# A fitted model's guesses for possibly hypothetical materials (not calculations)

When the MgSnO3(01-18) surface [R-3c] is calculated with ML-r2SCAN, the E_vac − E_VBM is 6.60 eV.

When a tetragonal YB4(110) contact on cubic CoAl2O4(100) is calculated with ML-r2SCAN+rVV10 with HSE06 band edges (remark: this method failed a lab check), the n-type Schottky barrier is 2.64 eV.

We ran ML-HSE06 on a learned potential's paths on strontium diffusing interstitially in SrTa2O6 [Pnma] (ion charge: 2, path: the easiest) and found that its migration barrier Em is 3.71 eV.

When a (100)-oriented surface of NaUO2(BO3) [Pbcm] (from the bulk band edges) is calculated with ML-r2SCAN, the E_vac − E_VBM is 6.58 eV.

When P63/mmc Re(10-11) on Pmc21 AlGaN2(010) [wurtzite (10-10)] is calculated with ML-r2SCAN+rVV10 with HSE06 band edges (remark: this method failed a lab check), the n-type Schottky barrier is 1.88 eV.

When RuO2 on Ge(111) is calculated with ML-r2SCAN, the specific interface energy γi is -1.75 J m⁻².

We ran ML-r2SCAN on SrLa9Y3Pt14 [Cmmm] and found that its formation enthalpy is -1.20 eV atom⁻¹.

We ran ML-r2SCAN+rVV10 with HSE06 band edges on the CoAl(110)/GeO2(101) (rutile structure) interface and found that its n-type Schottky barrier is 0.49 eV.

We ran ML-r2SCAN+rVV10 on amorphous In24Te76 (remark: a learned potential made the glass) and found that its formation energy is -0.15 eV atom⁻¹.

We ran ML-r2SCAN on Cl and H on each other's sites in Ho(OH)2Cl [P21/m] (charge: 0) and found that its site-exchange energy for two neighboring atoms is 5.09 eV.

We ran ML-r2SCAN on a neutral missing strontium atom (VSr) in Sr21Nd6O26 [I4/mmm] (Sr-rich) and found that its formation energy is 0.50 eV.

When a trigonal Ti2O(10-10) contact on hexagonal LaSeF(0001) is calculated with ML-r2SCAN+rVV10 with HSE06 band edges (remark: this method failed a lab check), the n-type Schottky barrier is -0.18 eV.

We ran ML-r2SCAN with HSE06 band edges on HfRh on a diamond(110) substrate (remark: this method failed a lab check) and found that its n-type Schottky barrier is 4.36 eV.

When an isolated In impurity in bcc Ca is calculated with ML-r2SCAN, the solution enthalpy referenced to the pure solute element is -0.72 eV.

We ran ML-r2SCAN+rVV10 on β-Mo2N(001)/X1-La2SiO5(100) (remark: this method failed a lab check) and found that its ideal work of separation is 1.29 J m⁻².

When the β-Ga2O3/β-AlInO3 interface, pseudomorphic on β-Al0.25In0.25Ga1.5O3(010) is calculated with an ML model of a dielectric-dependent hybrid + spin-orbit coupling (remark: this method failed a lab check), the conduction-band edge of β-AlInO3 above that of β-Ga2O3 is 0.11 eV.